Surrogate-model predictions

We ran ML-predicted r2SCAN+rVV10 on a Ti2GaC (0001)/Ga4GeO8 (001) stack (remark: this method failed a lab check: work of separation) and found that its work of separation is 4.29 J/m². We ran ML-predicted r2SCAN+rVV10 on a cubic SrZrO3 (110)/CaZrO3 (010) stack and found that its work of separation is 1.67 J/m². When a Cu2GeS3 (010)/GeS (001) stack is calculated with ML-predicted r2SCAN+rVV10, the work of separation is 0.5 J/m². When a Nb2O5 (001)/AlN (10-10) stack is calculated with ML-predicted r2SCAN+rVV10, the work of separation is 1.6 J/m². We ran ML-predicted r2SCAN+rVV10 on a CrB4 (100)/Ca3WO6 (10-1) stack (remark: this method failed a lab check: work of separation) and found that its work of separation is 2.25 J/m². We ran ML-predicted r2SCAN+rVV10 on a Tb (10-11)/TiSi2 (001) [Cmcm] stack and found that its work of separation is 3.24 J/m². We ran ML-predicted r2SCAN+rVV10 on a ZrSi (001)/Re (0001) stack and found that its work of separation is 4.19 J/m². We ran ML-predicted r2SCAN+rVV10 on a Ca4Al6O13 (100)/AlSb (100) stack and found that its work of separation is 1.1 J/m². We ran ML-predicted r2SCAN+rVV10 on Pm-3n Nb3Te(110) on R-3m BaSiF6(10-10) (remark: this method failed a lab check: work of separation) and found that its work of separation is 0.41 J/m². When a MgF2 (101)/Cu3AsS4 (010) stack is calculated with ML-predicted r2SCAN+rVV10, the work of separation is 0.26 J/m². When Pbcn CaNb2O6(010) on Pm-3m K3OI(110) is calculated with ML-predicted r2SCAN+rVV10, the work of separation is 0.5 J/m². When a ZrNi3 (10-11)/Os (0001) stack is calculated with ML-predicted r2SCAN+rVV10, the work of separation is 4.87 J/m². We ran ML-predicted r2SCAN+rVV10 on a Cs2S (100)/SrZnF4 (001) stack and found that its work of separation is 0.33 J/m². When a NbAs (101)/AuSn (10-10) stack is calculated with ML-predicted r2SCAN+rVV10, the work of separation is 1.83 J/m². We ran ML-predicted r2SCAN+rVV10 on Fm-3m Pt(100) on I4/mmm VNi3(001) and found that its work of separation is 5.88 J/m². We ran ML-predicted r2SCAN+rVV10 on a Ba2In2O5 (100)/NaRhO2 (10-14) stack and found that its work of separation is 1.66 J/m². We ran ML-predicted r2SCAN+rVV10 on a FeCo (110)/BaZrO3 (110) stack (remark: this method failed a lab check: work of separation) and found that its work of separation is 1.6 J/m². When P63/mmc Ho(0001) on Pnnm RuSb2(110) is calculated with ML-predicted r2SCAN+rVV10 (remark: this method failed a lab check: work of separation), the work of separation is 2.8 J/m². When Re(0001) on WC-ended W2C(110) (ζ-Fe2N structure) is calculated with ML-predicted r2SCAN+rVV10 (remark: this method has passed no lab check, and failed one on pairs that react), the work of separation is 5 J/m². When a CdZnTe2 (112) [zincblende (110)]/HgI2 (001) stack is calculated with ML-predicted r2SCAN+rVV10, the work of separation is 0.15 J/m². We ran ML-predicted r2SCAN+rVV10 on a VNi3 (001)/Ta3Al2C (100) stack and found that its work of separation is 5.02 J/m². We ran ML-predicted r2SCAN+rVV10 on a ZrC (100)/Be (0001) stack and found that its work of separation is 2.3 J/m². When an InAs (110)/IrF3 (10-14) stack is calculated with ML-predicted r2SCAN+rVV10, the work of separation is 2.33 J/m². We ran ML-predicted r2SCAN+rVV10 on a Pd4S (100)/YOF (0001) stack (remark: this method failed a lab check: work of separation) and found that its work of separation is 0.52 J/m². We ran ML-predicted r2SCAN+rVV10 on a CuAlSe2 (110)/PbTe (110) stack and found that its work of separation is 0.49 J/m². When a TbZn (100)/Nb (100) stack is calculated with ML-predicted r2SCAN+rVV10, the work of separation is 3.24 J/m². We ran ML-predicted r2SCAN+rVV10 on a MgAu (100)/Ti (10-10) stack and found that its work of separation is 3.25 J/m². We ran ML-predicted r2SCAN+rVV10 on P-3m1 BaMg2P2(0001) on Fm-3m LiCl(100) and found that its work of separation is 0.52 J/m². We ran ML-predicted r2SCAN+rVV10 on a LaSn3 (111)/YOF (0001) stack (remark: this method failed a lab check: work of separation) and found that its work of separation is 0.5 J/m². When a BaAg5 (0001)/Hf3Si2 (100) stack is calculated with ML-predicted r2SCAN+rVV10, the work of separation is 2.61 J/m². We ran ML-predicted r2SCAN+rVV10 on a ScRh3 (100)/PdSi (101) stack and found that its work of separation is 3.89 J/m². We ran ML-predicted r2SCAN+rVV10 on Fd-3m ZnAl2S4(111) on Fm-3m ZrO2(111) and found that its work of separation is 1.43 J/m².